Estimates from a network trained on simulations for materials that may not exist:

BiPTe3 in P2_1/m, no. 11 by ML-r2SCAN and r2SCAN+rVV10 -> ε_inf 22.4
Fe6SnSi in P4/mmm by ML-DFT-r2SCAN -> enthalpy of formation -0.02 eV atom⁻¹